Machine-learning estimates, not calculations

- crystalline InGaZnO4, with Ga and Zn ordered in rows, substitutional Mg on the Zn site directly beside O at an interstitial site: ML-HSE06 charge-conserving binding energy for Mg_Zn(0) + O_i(0) → Mg_Zn–O_i(0) 0.16 eV
- anatase TiO2, C-on-O substitution paired with a single H interstitial at nearest-neighbour distance: ML-predicted HSE06 binding energy (positive if they attract) (C_O(-2) + H_i(+1) → C_O–H_i(-1)) 0.9 eV
- monoclinic ZrO2, Re_Zr-Ta_Zr pair: ML-estimated HSE06 binding energy (attraction positive) for Re_Zr(-2) + Ta_Zr(0) → Re_Zr–Ta_Zr(-2) 0.27 eV
- diamond cubic Si (space group Fd-3m), Cl atom at an interstitial site beside B replacing a Si atom: ML-HSE06 binding energy (positive if they attract) (between neutral defects) 1.84 eV